{"formula": "orthorhombic calcium sulphate", "sg": "Cmcm", "case": "point defect Mn_Ca, in the growth that favours it most", "xc": "ML-r²SCAN with HSE06 band edges", "remark": "further charges may be stable", "E_form (EF at midgap) [eV]": 0.33}
{"formula": "monoclinic lutetium orthotantalate", "sg": "P2/c", "case": "point defect Mn_Ta, in the growth that favours it most", "xc": "ML-r²SCAN with HSE06 band edges", "remark": "further charges may be stable", "E_form (EF at midgap) [eV]": 0.55}